SiC [No. 156], substitutional Ge impurity at the C site / ML-HSE06 (remark: further charges may be stable) / charge-state transition level (0/-) referenced to the VBM 3.18 eV
Al17Te21N3 [No. 1], missing N atom / ML-HSE06 (remark: further charges may be stable) / charge-state transition level (0/-) referenced to the VBM 1.32 eV
TlLuS2 [No. 72], substitutional Zr impurity at the Lu site / ML-HSE06 (remark: further charges may be stable) / charge-state transition level (0/-) referenced to the VBM 1.82 eV
Y2O3 [Ia-3], O vacancy / ML-DD-RSH-CAM (remark: further charges may be stable) / charge-state transition level (0/-) referenced to the VBM 6.51 eV
Lu3Al2B3O12 [No. 230], substitutional As impurity at the Lu site / ML-HSE06 (remark: further charges may be stable) / charge-state transition level (0/-) referenced to the VBM 5.44 eV
cubic HfV2O7 [No. 205], substitutional N impurity at the O site / ML-HSE06 (remark: further charges may be stable) / charge-state transition level (0/-) referenced to the VBM 1.92 eV
YBO2Se [No. 36], substitutional Be impurity at the B site / ML-r2SCAN with HSE06 band edges (remark: further charges may be stable) / charge-state transition level (0/-) referenced to the VBM 0.27 eV
Rb2Zn3S4 [Ibam], S on Zn's site / ML-HSE06 (remark: further charges may be stable) / charge-state transition level (0/-) referenced to the VBM 1.89 eV
CaAgScS3 [No. 11], substitutional N impurity at the S site / ML-DD-RSH-CAM (remark: further charges may be stable) / charge-state transition level (0/-) referenced to the VBM 0.07 eV
MgCN2 [No. 194], substitutional Si impurity at the N site / ML-HSE06 (remark: further charges may be stable) / charge-state transition level (0/-) referenced to the VBM 3.07 eV
Fe2Te2O9 [Cc], O vacancy / ML-r2SCAN with HSE06 band edges (remark: further charges may be stable) / charge-state transition level (0/-) referenced to the VBM 2.51 eV
WO2(SeO3) [No. 11], missing O atom / ML-HSE06 (remark: further charges may be stable) / charge-state transition level (0/-) referenced to the VBM 3.07 eV
Ag2HgSiS4 [P1], Hg on Si's site / ML-HSE06 (remark: further charges may be stable) / charge-state transition level (0/-) referenced to the VBM 0.55 eV
WMoS4 [No. 187], missing Mo atom / ML-r2SCAN+rVV10 with HSE06 band edges (remark: further charges may be stable) / charge-state transition level (0/-) referenced to the VBM 0.42 eV
LaHoAg2Se4 [No. 35], missing Ag atom / ML-HSE06 (remark: further charges may be stable; 4f levels left out) / charge-state transition level (0/-) referenced to the VBM 0.01 eV
WMoTe2Se2 [No. 187], substitutional P impurity at the Te site / ML-r2SCAN+rVV10 with HSE06 band edges (remark: further charges may be stable) / charge-state transition level (0/-) referenced to the VBM 0.36 eV